Estimates, from a fitted model

compound | ML-estimated formation enthalpy [eV per atom]
FeCu2GeO4 | -1.31
Ba5Ir4 | -0.19
CaC4I2Cl4 | -0.56
Cs3Sb1.87Bi0.13Cl9 | -1.59
Sc5Bi3O12 [Ia-3d] | -2.85
TlCuAgS2 | -0.23
Co2TiEr | -0.36
Ca2NiMoO6 | -2.51